Ti₂Ru₃Pb₂ in R3m, neutral V_Pb defect, Pb-rich regime
functional: ML-r²SCAN
ΔE_f: 1.86 eV

Sm₂ErNdP₄ in P2/m, interchange of one Er atom and one Nd atom, charge: 0
functional: ML-r²SCAN
formation energy of a pair of neighbouring anti-site defects: 0.00 eV

Fm-3m MgO(100) on Pnma K2SO4(001)
functional: ML-r2SCAN+rVV10 with HSE06 band edges
valence band step from K₂SO₄ to MgO: 1.70 eV

SrSnSe2 in P4/nmm
functional: ML-r2SCAN+D4
compression modulus: 46.4 GPa

Na₆FeH₈ in Fm3̄m
functional: ML-r²SCAN
m_e*: 0.78 m_e

FeRh(110)/Sc₄C₃(100) stack
functional: ML-r2SCAN+rVV10
remark: this method failed a lab check
ideal work of separation: 2.88 J m-2

Mg6NiAg3B10 in I4/mcm, (110) surface
functional: ML-r²SCAN
oxygen adsorption energy calculated with the r²SCAN functional: -1.83 eV

a-Zr₀.₇Ge₀.₃O₂ deposited on 4H-SiC
functional: ML-r2SCAN with hybrid band edges
remark: a learned potential made the glass; this method failed a lab check
conduction band offset (Zr₀.₇Ge₀.₃O₂ relative to 4H-SiC): 0.61 eV

Al4BiSb3 in R3m
functional: ML-r2SCAN+rVV10
remark: without LO-TO splitting
highest optical phonon frequency at Γ: 350 cm-1

interface of Si₁₋ₓGeₓ (x = 0.71875) with Si₁₋ₓGeₓ (x = 0.25), pseudomorphic on Si₀.₅Ge₀.₅(110)
functional: ML-HSE06+SOC
remark: this method failed a lab check
valence band step from Si₀.₇₅Ge₀.₂₅ to Si₀.₂₈₁₂₅Ge₀.₇₁₈₇₅: 0.39 eV

amorphous Ge9Se79Te12
functional: ML-r2SCAN+rVV10
remark: a learned potential made the glass
density (d): 4.44 g cm⁻³

LiSbF6 in R-3
functional: ML-HSE06
clamped-ion dielectric permittivity ε(∞): 2.01

SeF₄·3H₂O in P2₁/c
functional: ML-r2SCAN+rVV10
hole effective mass m_p*: 11.3 m_e

TiPt₈ in contact with GaAs(100)
functional: ML-r²SCAN
interfacial energy γ: 0.20 J m-2

LiTiCoSi (211) surface in F4̄3m
functional: ML-r2SCAN+rVV10
ionisation energy: 3.42 eV

RbSr₂Zn₈Cd₄P₉ in P1̄
functional: ML-r2SCAN+rVV10
hole effective mass m_p*: 0.60 m_e

InIrS₃ in C2/m
functional: ML-r²SCAN
hole effective mass m_p*: 0.95 m_e

amorphous Al81Si13Cr6 oxide
functional: ML-r2SCAN+rVV10
remark: a learned potential made the glass
elastic modulus (E): 143 GPa

InMo3O6 in P21/m, (100) surface
functional: ML-r2SCAN+rVV10
vacuum work function: 4.23 eV

Sc₆Al₂Ga₃SbTe₁₈ in P2₁
functional: ML-HSE06
estimated energy band gap: 1.40 eV

Mg₂Au in contact with c-BN(001)
functional: ML-r2SCAN with HSE06 band edges
remark: this method failed a lab check
n-type Schottky barrier: 2.91 eV

C₁₀H₁₄F₂S₈P₂Hg₂ in P2₁/c
functional: ML-r2SCAN+rVV10
m_e*: 1.81 m_e

Mg5Ta3Ti2AlV2N11 in P63/mmc
functional: ML-r2SCAN+rVV10
compression modulus: 244 GPa

Y2VFe20Tc12 in C2/m
functional: ML-r²SCAN
estimated energy band gap: 0.00 eV